Estimates, from a fitted model

U2Si has an ML-estimated formation enthalpy of -0.29 eV per atom.